S1 Y4 Zn1 Zr2 [P-6m2] | ML-DFT (r2SCAN) | plasma frequency 2.10 eV
a-P26Se18Ta45Te11 | ML-r²SCAN with HSE06's shift (remark: a learned potential made the glass; this method failed a lab check) | estimated Tauc gap 2.15 eV
Gd9Zr8Ti4Sb3O42 [P-1] | ML-r²SCAN+U | bulk modulus 152 GPa
Cd1 P1 Pt5 [P4/mmm], (001) slab | ML-RPBE | adsorption energy of O by RPBE 0.26 eV
Ni2 O15 Ta8 [C2/c], (113) slab | ML-DFT (r2SCAN) | surface energy 1.28 J/m²
As2 O8 Pb3 [R-3c], (10-10) slab | ML-DFT (r2SCAN) | ionization energy 6.28 eV
CsN3(112)/Cs2O(10-14) | ML-r²SCAN+rVV10 with HSE06 band edges | valence offset (film less substrate) -2.24 eV
a-Si0.76Na0.24OxNy (N/(N+O) = 0.11) | ML-r²SCAN with HSE06's shift (remark: a learned potential made the glass; this method failed a lab check) | estimated Tauc gap 5.85 eV
B1 Ca2 H1 N2 [Pnma] | ML-r²SCAN, quasi-harmonic to first order | mean linear thermal expansion at 300 K by r2SCAN 12.8 10⁻⁶/K
H1 O2 Rh1 [Pmn21] | ML-r²SCAN+U | electron effective mass 1.22 electron masses
Ag1 Al2 Cs2 S3 Te5 V2 [P-1], (001) slab, from the bulk band edges | ML-r²SCAN+rVV10 | ionization energy 3.77 eV
ScPd2Ga–InGaP2(001) interface | ML-DFT (r2SCAN) | interface energy 0.31 J/m²